ML estimates for real and hypothetical materials (not simulated directly)

Q: What does ML-r²SCAN give for amorphous SiO2/HfO2 with an oxide layer of 50% Ga and 50% Ti (remark: a learned potential made the glass; this method failed a lab check; the HfO2 is largely crystalline)?
A: The threshold shift is 0.046 V.

Task: estimate the ML-r²SCAN result for an amorphous SiO<sub>2</sub>/HfO<sub>2</sub> gate stack with 75% Sn–25% Nb oxide dipole layer (remark: a learned potential made the glass; this method failed a lab check; the HfO2 is largely crystalline).
Answer: threshold shift -0.092 V

Q: What does ML-r²SCAN give for an amorphous SiO<sub>2</sub>/HfO<sub>2</sub> gate stack with 75% Mo–25% Sm oxide dipole layer (remark: a learned potential made the glass; this method failed a lab check; the HfO2 is largely crystalline)?
A: The threshold shift is -0.301 V.

Task: estimate the ML-r²SCAN result for amorphous SiO2/HfO2 with an oxide layer of 75% Ga and 25% B (remark: a learned potential made the glass; this method failed a lab check; the HfO2 is largely crystalline).
Answer: threshold shift 0.097 V

Q: What does ML-r²SCAN give for an amorphous SiO<sub>2</sub>/HfO<sub>2</sub> gate stack with 75% Dy–25% Li oxide dipole layer (remark: a learned potential made the glass; this method failed a lab check; the HfO2 is largely crystalline)?
A: The threshold shift is -0.568 V.

Task: estimate the ML-r²SCAN result for amorphous SiO2/HfO2 with an oxide layer of 50% B and 50% V (remark: a learned potential made the glass; this method failed a lab check; the HfO2 is largely crystalline).
Answer: threshold shift -0.195 V

Q: What does ML-r²SCAN give for amorphous SiO2/HfO2 with an oxide layer of 75% Te and 25% La (remark: a learned potential made the glass; this method failed a lab check; the HfO2 is largely crystalline)?
A: The threshold shift is -0.728 V.

Task: estimate the ML-r²SCAN result for an amorphous SiO<sub>2</sub>/HfO<sub>2</sub> stack with a layer of zirconium oxide (remark: a learned potential made the glass; this method failed a lab check; the HfO2 is largely crystalline).
Answer: threshold shift -0.091 V

Q: What does ML-r²SCAN give for amorphous SiO2/HfO2 with an oxide layer of 75% Mg and 25% B (remark: a learned potential made the glass; this method failed a lab check; the HfO2 is largely crystalline)?
A: The threshold shift is -0.288 V.

Task: estimate the ML-r²SCAN result for an amorphous SiO<sub>2</sub>/HfO<sub>2</sub> gate stack with 75% Zr–25% V oxide dipole layer (remark: a learned potential made the glass; this method failed a lab check; the HfO2 is largely crystalline).
Answer: threshold shift -0.144 V

Q: What does ML-r²SCAN give for an amorphous SiO<sub>2</sub>/HfO<sub>2</sub> gate stack with 50% B–50% Lu oxide dipole layer (remark: a learned potential made the glass; this method failed a lab check; the HfO2 is largely crystalline)?
A: The threshold shift is -0.186 V.

Q: What does ML-r²SCAN give for an amorphous SiO<sub>2</sub>/HfO<sub>2</sub> gate stack with 75% Pm–25% Li oxide dipole layer (remark: a learned potential made the glass; this method failed a lab check; the HfO2 is largely crystalline)?
A: The threshold shift is -0.675 V.

Task: estimate the ML-r²SCAN result for an amorphous SiO<sub>2</sub>/HfO<sub>2</sub> gate stack with 50% Ge–50% Sc oxide dipole layer (remark: a learned potential made the glass; this method failed a lab check; the HfO2 is largely crystalline).
Answer: threshold shift -0.090 V

Task: estimate the ML-r²SCAN result for a stack with a mixed oxide of aluminum (50%) and lithium (50%) between amorphous SiO<sub>2</sub> and amorphous HfO<sub>2</sub> at a coverage of 3.6×10¹⁴ cations/cm² (remark: a learned potential made the glass; this method failed a lab check; the HfO2 is largely crystalline).
Answer: threshold shift -0.511 V

Q: What does ML-r²SCAN give for an amorphous SiO<sub>2</sub>/HfO<sub>2</sub> gate stack with 75% Mg–25% Ho oxide dipole layer (remark: a learned potential made the glass; this method failed a lab check; the HfO2 is largely crystalline)?
A: The threshold shift is -0.341 V.

Task: estimate the ML-r²SCAN result for an amorphous SiO<sub>2</sub>/HfO<sub>2</sub> gate stack with 75% Sn–25% Dy oxide dipole layer (remark: a learned potential made the glass; this method failed a lab check; the HfO2 is largely crystalline).
Answer: threshold shift -0.101 V